Machine-learning estimates, not calculations

Calculations on the Cl-N pair (Cl_C–N_i) in 4H-SiC with ML-predicted HSE06 hybrid DFT (remark: shallow levels aren't counted) yield a (+/0) charge transition level above the VBM of 2.46 eV. Calculations on the Ag-Cu pair (Ag_Si–Cu_i) in Si-I with surrogate HSE06 hybrid DFT (remark: shallow levels aren't counted) yield a (+/0) charge transition level above the VBM of 0.41 eV. Calculations on the Nb-Be pair (Nb_Hf–Be_i) in monoclinic HfO2 [P2_1/c] with ML-predicted HSE06 hybrid DFT (remark: shallow levels aren't counted) yield a (-/2-) charge transition level above the VBM of 5.61 eV. Calculations on the Al-Y pair (Al_Zn–Y_Ga) in ZnGaInO4 [P2/m] (alloy with ordered site occupancy) with ML-predicted HSE06 hybrid DFT yield a pair binding energy (positive = bound) for n-type limit, EF = Ec of 0.07 eV. With ML-predicted HSE06 hybrid DFT, we obtain for Si on Ga's site next to interstitial Ni in wurtzite GaN [P63mc] (remark: shallow levels aren't counted) a (3+/2+) charge transition level above the VBM of 0.19 eV. Calculations on the C-Be pair (C_Al–Be_i) in α-Al2O3 with ML-HSE06 hybrid DFT yield a pair binding energy (positive = bound) for C_Al′ + Be_i× ⇌ (C_Al-Be_i)′ of 4.95 eV. Calculations on vanadium migration by the interstitial mechanism in ZrO2 [P42/nmc] (tetragonal, charge +5) with ML-r2SCAN meta-GGA yield a migration barrier of 2.57 eV. Calculations on the K-Sn pair (K_Al–Sn_Al) in wurtzite AlN with ML-HSE06 hybrid DFT yield a pair binding energy (positive = bound) for EF = Ev + Eg/2 of 1.04 eV.